Surrogate-model predictions for known or invented materials (not calculations):

KZnF3(110) covered by AlP(110) by ML-r2SCAN+rVV10 (remark: this method failed a lab check) -> work of separation 1.44 J m-2
Cu2ZnSiS4(110) covered by Fe(111) by ML-r2SCAN+rVV10 (remark: this method failed a lab check) -> work of separation 1.70 J m-2
LaSe(100) covered by LaSF(001) by ML-r2SCAN+rVV10 (remark: this method failed a lab check) -> work of separation 1.10 J m-2
Ir2P(100) covered by BaSb2O6(10-12) by ML-r2SCAN+rVV10 (remark: this method failed a lab check) -> work of separation 2.23 J m-2
MnPt(001) covered by orthorhombic CsPbBr3(010), lattice match 2 by ML-r2SCAN+rVV10 (remark: this method failed a lab check) -> work of separation 1.25 J m-2
TiGa3(001) covered by Fe3Si(110) by ML-r2SCAN+rVV10 (remark: this method failed a lab check) -> work of separation 3.71 J m-2
Cs2P3(111) covered by ZrOS(100) by ML-r2SCAN+rVV10 (remark: this method failed a lab check) -> work of separation 0.75 J m-2
hexagonal CdSe(0001)B covered by MoP(10-11), lattice match 2 by ML-r2SCAN+rVV10 (remark: this method failed a lab check) -> work of separation 1.67 J m-2
AlAs(110) covered by ZrN(100) by ML-r2SCAN+rVV10 (remark: this method failed a lab check) -> work of separation 1.19 J m-2
Mg2Sn(110) covered by YbSi2(11-21) by ML-r2SCAN+rVV10 (remark: this method failed a lab check) -> work of separation 1.17 J m-2
Sb2Te3(0001) covered by Cu3Al(001) by ML-r2SCAN+rVV10 (remark: this method failed a lab check) -> work of separation 0.77 J m-2
Ti4O5(001) covered by Bi(01-12) by ML-r2SCAN+rVV10 (remark: this method failed a lab check) -> work of separation 1.07 J m-2
Li3NbO4(100) covered by cubic CdSe(110), lattice match 2 by ML-r2SCAN+rVV10 (remark: this method failed a lab check) -> work of separation 0.36 J m-2
P4/mbm KAlF4(102) on P63/mmc Nb2AlC(0001) by ML-r2SCAN+rVV10 (remark: this method failed a lab check) -> work of separation 1.08 J m-2
cubic C(111) covered by WO3(001) by ML-r2SCAN+rVV10 (remark: this method failed a lab check) -> work of separation 1.72 J m-2
Pm-3m CsPbCl3(110) on Fd-3m Si(111) by ML-r2SCAN+rVV10 (remark: this method failed a lab check) -> work of separation 1.15 J m-2
BaTiF6(01-12) covered by CoSn(0001) by ML-r2SCAN+rVV10 (remark: this method failed a lab check) -> work of separation 0.48 J m-2
I4/mcm W5Si3(100) on C2 Ni5Ge3(001) by ML-r2SCAN+rVV10 (remark: this method failed a lab check) -> work of separation 3.63 J m-2
Pbca HfO2(010) on I4/mmm Ba2ZrO4(110) by ML-r2SCAN+rVV10 (remark: this method failed a lab check) -> work of separation 2.18 J m-2
BaSnO3(110) covered by CaO2(001) by ML-r2SCAN+rVV10 (remark: this method failed a lab check) -> work of separation 0.68 J m-2
InAs(110) covered by hexagonal CdSe(10-10), lattice match 3 by ML-r2SCAN+rVV10 (remark: this method failed a lab check) -> work of separation 0.60 J m-2
TiS3(001) covered by V2O5(001) by ML-r2SCAN+rVV10 (remark: this method failed a lab check) -> work of separation 0.26 J m-2
MoSe2(0001) covered by BaO2(001) by ML-r2SCAN+rVV10 (remark: this method failed a lab check) -> work of separation 0.37 J m-2
Mg3BN3(10-12) covered by BaTiF6(11-20) by ML-r2SCAN+rVV10 (remark: this method failed a lab check) -> work of separation 1.00 J m-2